These calculated values have been blurred a little, so none is exact.

With exchange and correlation described by approximate r2SCAN+rVV10 with HSE06 band edges, the hole barrier from the lower sheet into the upper for BiTeI on Mo0.75W0.25S2 (remark: this method failed a lab check: barrier for holes) is 0.2 eV.
Result for 1L-molybdenum trioxide/1L-molybdenum diselenide (remark: unreliable, as it has next to no gap; this method failed a lab check: barrier for holes), approximate r2SCAN+rVV10 with HSE06 band edges level, hole barrier from the lower sheet into the upper: 2.69 eV.
Checked the approximate r2SCAN+rVV10 with HSE06 band edges hole barrier from the lower sheet into the upper for Bi2Se3 on antimonene (remark: unreliable, as it has next to no gap; this method failed a lab check: barrier for holes) and got 1.69 eV.
The approximate r2SCAN+rVV10 with HSE06 band edges data give the hole barrier from the lower sheet into the upper for 1L-phosphorene/1L-PbBi2Te4 (remark: this method failed a lab check: barrier for holes) as about -0.04 eV.
Applied to 1L-boron nitride/1L-HfSeS (remark: this method failed a lab check: barrier for holes), approximate r2SCAN+rVV10 with HSE06 band edges gives the hole barrier from the lower sheet into the upper as -0.1 eV.
Density functional theory with approximate r2SCAN+rVV10 with HSE06 band edges puts the hole barrier from the lower sheet into the upper for 1L-tin monosulfide/1L-ZrSeS (remark: this method failed a lab check: barrier for holes) at -0.7 eV.
When YOI on MoSe2 (remark: this method failed a lab check: barrier for holes) is treated with approximate r2SCAN+rVV10 with HSE06 band edges, the hole barrier from the lower sheet into the upper is 1.42 eV.
At the approximate r2SCAN+rVV10 with HSE06 band edges level, the hole barrier from the lower sheet into the upper for 1L-In2Se3-oct/1L-platinum ditelluride (remark: unreliable, as it has next to no gap; this method failed a lab check: barrier for holes) is 1.7 eV.
The approximate r2SCAN+rVV10 with HSE06 band edges prediction for the hole barrier from the lower sheet into the upper of 1L-MoSSe/1L-WSi2N4 (remark: this method failed a lab check: barrier for holes) is -0.1 eV.
For GeBi2Te4 on SnS2 (remark: this method failed a lab check: barrier for holes), we find the approximate r2SCAN+rVV10 with HSE06 band edges hole barrier from the lower sheet into the upper to be -2.0 eV.
For the hole barrier from the lower sheet into the upper of 1L-indium monoselenide/1L-zirconium diselenide (remark: this method failed a lab check: barrier for holes), approximate r2SCAN+rVV10 with HSE06 band edges yields about 0.7 eV.
Question: For 1L-lanthanum oxychloride/1L-zirconium disulfide (remark: this method failed a lab check: barrier for holes), what is the hole barrier from the lower sheet into the upper in approximate r2SCAN+rVV10 with HSE06 band edges? Answer: about 0.9 eV.
For 1L-calcium iodide/1L-platinum diselenide (remark: this method failed a lab check: barrier for holes), approximate r2SCAN+rVV10 with HSE06 band edges gives the hole barrier from the lower sheet into the upper as about 1.10 eV.
[approximate r2SCAN+rVV10 with HSE06 band edges] The hole barrier from the lower sheet into the upper for 1L-Mo0.5W0.5S2/1L-germanium selenide (remark: this method failed a lab check: barrier for holes) is about 1.01 eV.
